HoNa16In15Se16S16 [C2]
functional: ML-HSEsol
remark: 4f levels left out
predicted energy band gap: 2.57 eV

Mg$_2$IrTcO$_6$ [R3]
functional: ML-DFT-PBEsol
enthalpy of formation: -1.76 eV per atom

BaMnP$_2$O$_7$ [P2$_1$/c], Mn vacancy diffusion, ion charge: 3, path: the easiest
functional: ML-HSE06 on a learned potential's paths
migration energy: 1.34 eV

amorphous Co85Ta9P6
functional: ML-DFT (r2SCAN)
remark: a learned potential made the glass; the modulus is about 15% above a fully relaxed glass's
Young's modulus (Y): 165 GPa

ZnSe [F-43m], interstitial Mg, in the growth that favours it most
functional: ML-r²SCAN with HSE06 band edges
remark: further charges may be stable
defect formation enthalpy with the Fermi energy at midgap: 1.52 eV

CaSn$_2$Ge$_2$ [I4/mmm]
functional: ML-PBEsol+SOC
ρ(300 K): 31.8 μΩ cm

amorphous SiO2/HfO2 with an oxide layer of 50% In and 50% B
functional: ML-DFT (r2SCAN)
remark: a learned potential made the glass; this method failed a lab check; the HfO2 is largely crystalline
ΔV$_{th}$: -0.117 V

Sr$_3$Al$_2$P$_4$ [C2/c], evaluated at temperature T = 300 K
functional: ML-DFT (r2SCAN)
lattice thermal conductivity κ$_{pure}$ of isotopically pure material: 2.61 W/mK

La2NiSb4 [P-4m2], (110) surface
functional: ML-r²SCAN+rVV10
surface energy σ: 0.96 J m⁻²

a-Al$_2$O$_3$-MgO-SiO$_2$ (molar ratio 46:45.3:8.8)
functional: ML-hybrid DFT (HSE06)
remark: a learned potential made the glass
predicted gap with tail states: 4.96 eV

Mg$_3$SiPN$_5$ [P1]
functional: ML-r²SCAN+rVV10
electron effective mass m*: 0.43 m_0

Ca2Pt4AgSi3 [Amm2]
functional: ML-DFT (r2SCAN)
bulk elastic modulus: 128 GPa

cesium scandium molybdate(10$\bar{1}$0) [P$\bar{3}$m1], from the bulk band edges
functional: ML-DFT (r2SCAN)
IP: 9.33 eV

RbSrAlF6 [Imma]
functional: ML-DFT (r2SCAN)
electron effective mass m*: 0.55 m_0

a-SiO$_2$-Na$_2$O-ZrO$_2$ (molar ratio 49.4:20.5:30.1)
functional: ML-r²SCAN+rVV10
remark: a learned potential made the glass
gravimetric density: 3.17 g/cc

CaCu$_4$Si [P$\bar{6}$2m]
functional: ML-DFT (r2SCAN)
ρ(300 K): 13.0 μΩ cm

ScW$_2$C$_3$ [R$\bar{3}$m]
functional: ML-DFT (r2SCAN)
enthalpy of formation: -0.30 eV per atom

LiLaSe2(01-15) surface [#166], from the bulk band edges
functional: ML-hybrid DFT (HSE06)
IP: 5.42 eV

Pb3Bi on amorphous HfSiO4
functional: ML-DFT (r2SCAN)
remark: a learned potential made the glass
rigid work of separation: 0.16 J m⁻²

Ca$_2$Cu$_2$Te$_3$ [Pnma], Cu_Ca + Ca_Cu antisite pair, charge: 0
functional: ML-r²SCAN+rVV10
site-exchange energy for two neighboring atoms: 1.63 eV

RbGa$_3$O$_5$(0001) [P$\bar{6}$m2]
functional: ML-DFT (r2SCAN)
IP: 2.84 eV

barium selenite [Pnma]
functional: ML-DFT (r2SCAN)
predicted energy band gap: 4.49 eV

antimony [R$\bar{3}$m], dilute As dopant
functional: ML-r²SCAN+rVV10
heat of solution with respect to the pure elemental solute: 0.11 eV

Sb$_2$As$_3$P$_3$O$_{18}$ [C2/c]
functional: ML-hybrid DFT (HSE06)
ion-clamped dielectric constant: 2.96

ordered GeS$_{0.75}$Se$_{0.25}$ [R3m]
functional: ML-r²SCAN and r²SCAN+rVV10
low-frequency dielectric constant: 19.1

hafnium [P6$_3$/mmc], dilute As dopant
functional: ML-DFT (r2SCAN)
heat of solution with respect to the pure elemental solute: -0.75 eV

Sc10AlGaAg6 [Cm]
functional: ML-DFT (r2SCAN)
enthalpy of formation: -0.28 eV per atom

In$_3$Pt electrode on a-ZrO$_2$
functional: ML-DFT (r2SCAN)
remark: a learned potential made the glass
rigid work of separation: 0.53 J m⁻²

a-Ti$_{0.9}$Hf$_{0.1}$O$_{1.22}$N$_{0.52}$–AlGaAs$_2$ interface
functional: ML-r²SCAN with hybrid band edges
remark: a learned potential made the glass; this method failed a lab check
electron tunneling barrier: -0.33 eV

Rh$_2$SnAs [P2$_1$]
functional: ML-r²SCAN+rVV10
shear modulus: 56 GPa

Pb3Al [P-4m2], (001) surface
functional: ML-DFT (r2SCAN)
work function φ: 4.01 eV

TlCr$_8$In$_7$Ga$_{16}$Se$_{48}$ [C2/c]
functional: ML-DFT (r2SCAN)
electron effective mass m*: 2.8 m_0